According to ML-r²SCAN+rVV10, Sr3P4 (100) on top of BiOF (001) (remark: this method failed a lab check) has a work of separation of 0.7 J/m².
According to ML-r²SCAN+rVV10, P42/mnm IrO2(101) on Ibam TiSe2(110) (remark: this method failed a lab check) has a work of separation of 0.8 J/m².
At the ML-r²SCAN+rVV10 level, MgI2 (0001) on top of Na2S (111) (remark: this method failed a lab check) shows a work of separation of 0.2 J/m².
At the ML-r²SCAN+rVV10 level, Pm-3m ZrRh3(100) on Pnnm FeSe2(001) (remark: this method failed a lab check) shows a work of separation of 3.0 J/m².
At the ML-r²SCAN+rVV10 level, Pm-3m Ba3SnO(100) on P4/nmm PrSF(001) (remark: this method failed a lab check) shows a work of separation of 1.0 J/m².
According to ML-r²SCAN+rVV10, Sr3SnO (100) on top of ZrTe5 (010) (remark: this method failed a lab check) has a work of separation of 1.2 J/m².
At the ML-r²SCAN+rVV10 level, ZrCoBi (110) on top of CoGe (001) (remark: this method failed a lab check) shows a work of separation of 3.3 J/m².
At the ML-r²SCAN+rVV10 level, Bi2Te2S (0001) on top of Bi12SiO20 (110) (remark: this method failed a lab check) shows a work of separation of 0.3 J/m².
According to ML-r²SCAN+rVV10, ScPO4 (100) on top of RbMnF3 (100) (remark: this method failed a lab check) has a work of separation of 1.0 J/m².
At the ML-r²SCAN+rVV10 level, TlAsS2 (001) on top of V3B2 (100) (remark: this method failed a lab check) shows a work of separation of 3.5 J/m².
According to ML-r²SCAN+rVV10, MgI2 (0001) on top of CaHCl (001) (remark: this method failed a lab check) has a work of separation of 0.2 J/m².
According to ML-r²SCAN+rVV10, SrS (100) on top of Ge (100), lattice match 2 (remark: this method failed a lab check) has a work of separation of 0.6 J/m².
According to ML-r²SCAN+rVV10, Fd-3m LaMg2(100) on P63/mmc PtSn(10-10) (remark: this method failed a lab check) has a work of separation of 2.4 J/m².
According to ML-r²SCAN+rVV10, ZrW2 (100) on top of TlCl (100) (remark: this method failed a lab check) has a work of separation of 1.4 J/m².
According to ML-r²SCAN+rVV10, I-42m Cu2CdSnTe4(101) on P-43m Cu3TaSe4(110) (remark: this method failed a lab check) has a work of separation of 0.7 J/m².
According to ML-r²SCAN+rVV10, SrTe (100) on top of Tl (10-11) (remark: this method failed a lab check) has a work of separation of 0.6 J/m².
According to ML-r²SCAN+rVV10, P-3m1 MgCl2(0001) on P21/c Ca3WO6(10-1) (remark: this method failed a lab check) has a work of separation of 0.3 J/m².
At the ML-r²SCAN+rVV10 level, Mo3Ge (100) on top of TiO2 (100) [P4_2/mnm] (remark: this method failed a lab check) shows a work of separation of 1.8 J/m².
According to ML-r²SCAN+rVV10, HfTe3 (001) on top of HfO2 (010) [Pbca] (remark: this method failed a lab check) has a work of separation of 0.4 J/m².
At the ML-r²SCAN+rVV10 level, Cmcm SrSn(010) on I41/amd TiO2(101) (remark: this method failed a lab check) shows a work of separation of 1.2 J/m².
According to ML-r²SCAN+rVV10, KCl (100) on top of CoGa3 (100) (remark: this method failed a lab check) has a work of separation of 0.4 J/m².
At the ML-r²SCAN+rVV10 level, Im-3m Fe(110) on Fm-3m MgO(100) (remark: this method failed a lab check) shows a work of separation of 0.9 J/m².
At the ML-r²SCAN+rVV10 level, AlP (110) on top of V3B2 (100) (remark: this method failed a lab check) shows a work of separation of 3.3 J/m².
At the ML-r²SCAN+rVV10 level, TaBO4 (100) on top of MnF2 (100) (remark: this method failed a lab check) shows a work of separation of 1.5 J/m².
At the ML-r²SCAN+rVV10 level, NiTe2 (0001) on top of ferroelectric orthorhombic HfO2 (110) (remark: this method failed a lab check) shows a work of separation of 0.6 J/m².
At the ML-r²SCAN+rVV10 level, AgI (110) on top of BaMg2P2 (0001) (remark: this method failed a lab check) shows a work of separation of 0.6 J/m².
At the ML-r²SCAN+rVV10 level, HoAs (100) on top of Ru5Si3 (010) (remark: this method failed a lab check) shows a work of separation of 2.3 J/m².
At the ML-r²SCAN+rVV10 level, tetragonal YSi2 (001) on top of SiSe2 (010) (remark: this method failed a lab check) shows a work of separation of 0.3 J/m².
According to ML-r²SCAN+rVV10, LuTaO4 (010) on top of BiO2 (100) (remark: this method failed a lab check) has a work of separation of 0.5 J/m².
According to ML-r²SCAN+rVV10, InGaN2 (010) [wurtzite (10-10)] on top of hexagonal MoTe2 (0001) (remark: this method failed a lab check) has a work of separation of 0.5 J/m².
At the ML-r²SCAN+rVV10 level, rhombohedral MoS2 (0001) on top of Sb2TeSe2 (0001) (remark: this method failed a lab check) shows a work of separation of 0.3 J/m².
At the ML-r²SCAN+rVV10 level, ZrGe2 (010) on top of RbLaSe2 (10-14) (remark: this method failed a lab check) shows a work of separation of 0.9 J/m².